Neural-network predictions

orthorhombic CdHg2S3 (Imm2)
functional: ML-r2SCAN+rVV10
heat of formation: -0.41 eV atom⁻¹

orthorhombic SiNCl (Pca2_1)
functional: ML-r2SCAN+rVV10
average electron effective mass: 0.61 m0

trigonal SrZnO2 (P3_121), oxygen vacancy (V(O))
functional: ML-HSE
remark: further charges may be stable
(1+/0) donor level above the valence band: 2.36 eV

cubic Ba3CaC4F24 (Fm-3m)
functional: ML-HSE
electronic dielectric constant: 1.86

rhombohedral Th4CN (R-3m)
functional: ML-r2SCAN+rVV10
modulus of rigidity: 33.3 GPa

trigonal Ba5Ta4Zn4Si2O23 (P321)
functional: ML-r²SCAN
bulk elastic modulus: 112 GPa

SnReO4Cl (Pmn21)
functional: ML-HSE
electronic dielectric constant: 3.78

orthorhombic CaCu2O4(021) surface (Cmmm)
functional: ML-r2SCAN+rVV10
surface energy: 0.70 J/m2

tetragonal ScAuBi2(100) surface (P4/nmm)
functional: ML-r2SCAN+rVV10
work function Φ: 4.25 eV

bilayer of ZrTe
functional: ML-r2SCAN+rVV10
remark: this method failed a lab check
work of separation: 0.493 J/m2

Si1−xGex (x = 0.28125)/Si1−xGex (x = 0.53125) heterojunction (substrate: Si0.15625Ge0.84375(001))
functional: ML-HSE06+SOC
remark: this method failed a lab check
hole barrier from Si0.71875Ge0.28125 into Si0.46875Ge0.53125: -0.12 eV

tetragonal Ti2Co2Au (P4/mbm)
functional: ML-r²SCAN
heat of formation: -0.30 eV atom⁻¹

L12 HfIr3(100)/antifluorite Na2O(110) interface
functional: ML-r2SCAN+rVV10
remark: this method failed a lab check
work of separation: 1.96 J/m2

tetragonal HoIn2O4I (P4/mmm)
functional: ML-r²SCAN
remark: without LO-TO splitting
maximum zone-center phonon frequency (no LO-TO splitting): 610 cm^-1

orthorhombic Ti2Pd3Zn4 (Cmce)
functional: ML-r²SCAN
predicted electronic band gap: 0.00 eV

NbZn3/β-Ga2O3(100) interface
functional: ML-r2SCAN with HSE06 band edges
remark: this method failed a lab check
n-type Schottky barrier: 0.48 eV

In0.25Ga0.75P0.9375Sb0.0625/In0.25Ga0.75As0.9375Sb0.0625 on Ge(110)
functional: ML-HSE06+SOC
remark: this method failed a lab check
electron barrier from In0.25Ga0.75P0.9375Sb0.0625 into In0.25Ga0.75As0.9375Sb0.0625: -0.43 eV

Cd(0001)/ML phosphorene contact
functional: ML-r2SCAN+rVV10
work per unit area to rigidly separate the interface: 0.54 J/m2

TaSi2/3C-SiC(001) interface
functional: ML-r2SCAN with HSE06 band edges
remark: this method failed a lab check
n-type Schottky barrier: 0.42 eV

P-3m1 SrMg2N2(0001) on P21/c SrBiO3(10-1)
functional: ML-r2SCAN+rVV10 with HSE06 band edges
hole barrier from SrMg2N2 into SrBiO3: 0.19 eV

orthorhombic Ba2ScInSe5 (Cmc2_1)
functional: ML-r2SCAN+rVV10
bulk elastic modulus: 42.1 GPa

orthorhombic SrVAsO6 (Pccn)
functional: ML-HSE06, on the structure from r2SCANh
high-frequency dielectric constant (HSE06): 3.84

rhombohedral Cd8Au (R-3)
functional: ML-r²SCAN
bulk elastic modulus: 59 GPa

orthorhombic MgBaO2(100) surface (Pna2_1)
functional: ML-RPBE
E_ads(H) from RPBE: 0.12 eV

hexagonal GaHfV2N2(10-12) surface (P6_3/mmc)
functional: ML-r²SCAN
surface energy: 1.85 J/m2

triclinic Hf3O3N2(12-1) surface (P-1)
functional: ML-r²SCAN
surface energy: 1.19 J/m2

orthorhombic RaAg2GeSe4 (I222), temperature: 300
functional: ML-r2SCAN+rVV10
isotropic average of the lattice thermal conductivity tensor at 300 K without isotopic disorder (phonon Boltzmann equation, r2SCAN meta-GGA): 0.63 W/(m·K)

trigonal InGa5(OH)6F12 (P-3)
functional: ML-HSE
predicted electronic band gap: 5.60 eV

cubic Cr6AlSi(201) surface (Pm-3)
functional: ML-r²SCAN
work function Φ: 4.34 eV

monoclinic V15CoC8 (Cm), Vac(C) migration, path: the easiest
functional: ML-r2SCAN on a learned potential's paths
activation energy for migration: 2.63 eV

RbAsSe2 (Cc), neutral Se vacancy, Se-rich
functional: ML-r²SCAN
E_f: 1.10 eV

tetragonal Ga2TePd4S (P4/nmm)
functional: ML-r²SCAN
predicted electronic band gap: 0.00 eV